Learned estimates of DFT results for possibly hypothetical materials

- a-Si₄₄H₄₃N₁₃ (density 2.247 g/cm³): ML-r2SCAN+rVV10 (remark: a learned potential made the glass) average bond length 2.062 angstrom
- laurionite-type Pb(OH)Br: ML-r2SCAN Fröhlich coupling constant α for electrons 4.1
- MgAl7Zn7Cu4Mo7 (R-3m): ML-r2SCAN density of states at the Fermi energy 0.321 per eV per atom
- PNF₂ (Cmc2₁), point defect Fᵢ, at the chemical potential limit most favorable to the defect: ML-r2SCAN+rVV10 with HSE06 band edges (remark: further charges may be stable) energy of formation for net charge 0 with the electron chemical potential at the VBM 2.70 eV
- CdCr₂O₇ (P3₂): ML-r2SCAN+rVV10 electron effective mass in the ab plane 8.7 mₑ
- Ca₂TiPt₂ (C2/c): ML-r2SCAN interband contribution to ε_2 at 0.75 eV 38.9
- La₂PdAuAs₂ (P-6m2): ML-r2SCAN single-crystal elastic constant C33 114 GPa
- Sc₂AgZn₄ (I4/mmm): ML-r2SCAN unscreened Drude plasma energy 4.47 eV
- CaSi₂Se₅ (C2/c): ML-r2SCAN r2SCAN band gap without spin-orbit coupling 2.32 eV
- RhIrIn2 (Fm-3m): ML-r2SCAN lowest plasmon excitation energy 14.4 eV
- CaPd₃Pt₂ (P6/mmm): ML-r2SCAN bulk modulus (K) 147 GPa
- CrNb2Co3 (Cmmm): ML-r2SCAN current spin polarization 21 %
- Sr₂CrTaO₆ (I4/m): ML-r2SCAN+U DOS effective mass m_d* of the conduction band 1.53 mₑ
- ZnVO(PO₄) (C2/c): ML-r2SCAN+U and HSE06 strongest infrared line wavenumber 943 cm^-1
- Pd₈Ga₂Bi (C2/m): ML-r2SCAN optical reflectivity R at 650 nm 59.5 %
- Co24Pd5 (I-43m): ML-r2SCAN single-crystal elastic constant C44 82.4 GPa